Estimates, from a fitted model

Columns: ML-estimated Knoop hardness [GPa]; ML-estimated thermal conductivity [W/(m K)]; ML-estimated modulus of compression [GPa]
C₅HfNbPtTaTi: 15.5 12.7 265
orthorhombic Ti₁.₂₆Pt₀.₇₄ (Pmma): 6.0 6.5 190
Ni₅Te₄: 2.80 13.1 77
Y6SO12 (R-3): 8.3 3.57 152
FeSiW: 12.1 8.3 251
GeSnZr₂: 5.0 15.7 117
ErMoNi₄: 5.4 14.6 174
Ti₀.₉S₁.₁: 5.0 3.55 96